single-layer WSi2N4/Pd(111) interface; ML-r²SCAN+rVV10 with HSE06 band edges (remark: this method failed a lab check); n-type Schottky barrier height: 1.34 eV
sodium magnesium nickel hydride (NaMg7Ni3H15) (Pnma); ML-r²SCAN+rVV10; modulus of elasticity in shear: 40.9 GPa
scandium (Fd-3m), isolated S solute atom; ML-r²SCAN; solution enthalpy referenced to the pure solute element: -2.51 eV
ordered NaIn0.75Ga0.25O2 (R-3m); ML-r²SCAN+U, with HSE06's ε∞; low-frequency dielectric constant: 10.6
C4H10Ge3As (Pc); ML-r²SCAN+rVV10; hole mass: 2.42 m₀
In2Sn11Sb2Pt12 (Pm), (111) facet; ML-RPBE; DFT (RPBE) adsorption energy for H*: -0.13 eV
cobalt manganese oxide (CoMn3O12) (R3c); ML-r²SCANh; E_f: -1.00 eV/atom
P41212 SiO2(001) on Fm-3m BaSe(100); ML-r²SCAN+rVV10 (remark: this method failed a lab check); W_sep: 1.39 J/m2